Properties predicted by machine learning for real and hypothetical materials (not simulated directly):

[ML-r2SCAN and r2SCAN+rVV10] BaCaCdAs2 (space group Cmc21): static k value = 17.4
[ML-r²SCAN] (001)-oriented Ta9P3WSe8 surface (space group Cm, no. 8): vacuum work function = 4.89 eV
[ML-r2SCAN+rVV10 with HSE06 band edges] cubic CdS (110) on top of TiS3 (001): ΔEv (CdS relative to TiS3) = -0.55 eV
[ML-HSE06 + SOC] In0.5625Al0.4375As0.6875P0.3125/In0.25Al0.75As0.875Sb0.125 on Al0.875Ga0.125Sb(001) (remark: this method failed a lab check): ΔEc (In0.25Al0.75As0.875Sb0.125 relative to In0.5625Al0.4375As0.6875P0.3125) = 0.26 eV
[ML-r²SCAN] (30-32)-oriented ZrPtCo surface (space group P-62m, no. 189): vacuum work function = 4.11 eV
[ML-HSE06 + SOC] AlP0.375Sb0.625/In0.8125Al0.1875As0.875Sb0.125 on GaSb(001) (remark: this method failed a lab check): ΔEv (AlP0.375Sb0.625 relative to In0.8125Al0.1875As0.875Sb0.125) = 0.02 eV
[ML-r2SCAN+U] P4O3F5 (space group Pc): formation energy = -2.07 eV/atom
[ML-r²SCAN] Bi2InYO6 (space group P21/c): mh = 2.42 m0